Estimates for ideal, clean interfaces

Calculations on the tetragonal CuAl2(211)/tetragonal BaNb7O9(001) interface with estimated r2SCAN+rVV10 yield an interface separation energy of 1.29 J/m^2. With estimated r2SCAN+rVV10, we obtain for Cr(110) on N-ended MoN(11−20) (δ-MoN structure) (remark: this method has passed no lab check, and failed one on pairs that react) a work of interfacial separation per unit area of 3.36 J/m^2. Calculations on the tetragonal TiH2(101)/AlB2-type YbSi2(11-20) interface with estimated r2SCAN+rVV10 yield an interface separation energy of 1.49 J/m^2. With estimated r2SCAN+rVV10, we obtain for the trigonal PtSe2(0001)/β-WP2(021) interface an interface separation energy of 0.36 J/m^2. Calculations on the α-MoB(001)/rhombohedral B6As(01-12) interface with estimated r2SCAN+rVV10 (remark: this method failed a lab check: work of separation) yield an interface separation energy of 2.91 J/m^2. Calculations on the cubic ScPdSb(110)/cubic CdTe(110) interface with estimated r2SCAN+rVV10 yield an interface separation energy of 1.49 J/m^2. With estimated r2SCAN+rVV10, we obtain for the monoclinic Ni3Sn4(001)/rhombohedral AgInO2(01-12) interface (remark: this method failed a lab check: work of separation) an interface separation energy of 1.19 J/m^2. With estimated r2SCAN+rVV10, we obtain for the CsCl-type TbZn(110)/tetragonal Ag4SiO4(111) interface (remark: this method failed a lab check: work of separation) an interface separation energy of 3.25 J/m^2. With estimated r2SCAN+rVV10, we obtain for R32 Ni3Se2(10-11) on Ccce AuSn4(110) an interface separation energy of 0.87 J/m^2. With estimated r2SCAN+rVV10, we obtain for the fcc Pt(111)/fcc Pb(111) interface an interface separation energy of 2.97 J/m^2. Calculations on the cubic BaMoO3(110)/cubic Si(100) interface with estimated r2SCAN+rVV10 (remark: this method failed a lab check: work of separation) yield an interface separation energy of 2.7 J/m^2. Calculations on the tetragonal SrGa4(112)/cubic Pd3Sn(100) interface with estimated r2SCAN+rVV10 yield an interface separation energy of 3.15 J/m^2. With estimated r2SCAN+rVV10, we obtain for the orthorhombic Zr3AlN(010)/orthorhombic FeAl6(100) interface an interface separation energy of 3.49 J/m^2. Calculations on the cubic ScAl3(111)/fcc Pt(111) interface with estimated r2SCAN+rVV10 yield an interface separation energy of 4.7 J/m^2. With estimated r2SCAN+rVV10, we obtain for the orthorhombic ScGe(111)/tetragonal Zr3Si(100) interface an interface separation energy of 2.62 J/m^2. Calculations on the cubic GeTe(110)/tetragonal MnO2(100) interface with estimated r2SCAN+rVV10 yield an interface separation energy of 1.06 J/m^2. Calculations on the hexagonal Zn(0001)/cubic DyH2(110) interface with estimated r2SCAN+rVV10 yield an interface separation energy of 1.39 J/m^2. With estimated r2SCAN+rVV10, we obtain for the cubic ZrB12(111)/tetragonal CuAu(110) interface an interface separation energy of 3.25 J/m^2. Calculations on the CsCl-type TbZn(100)/trigonal La2O3(0001) interface with estimated r2SCAN+rVV10 (remark: this method failed a lab check: work of separation) yield an interface separation energy of 1.43 J/m^2. With estimated r2SCAN+rVV10, we obtain for the fcc Al(100)/orthorhombic AlInN2(010) [wurtzite (10-10)] interface (remark: this method failed a lab check: work of separation) an interface separation energy of 2.31 J/m^2. Calculations on the monoclinic Pd7Se2(10-1)/scheelite CaWO4(001) interface with estimated r2SCAN+rVV10 (remark: this method failed a lab check: work of separation) yield an interface separation energy of 0.69 J/m^2. With estimated r2SCAN+rVV10, we obtain for the cubic ErSb(100)/cubic GaAs(100) interface (remark: this method failed a lab check: work of separation) an interface separation energy of 0.89 J/m^2. With estimated r2SCAN+rVV10, we obtain for C2/c Cu6Sn5(001) on Pm-3m TmAu(110) an interface separation energy of 2.22 J/m^2. Calculations on the monoclinic TiO(001)/cubic YH2(110) interface with estimated r2SCAN+rVV10 yield an interface separation energy of 2.03 J/m^2.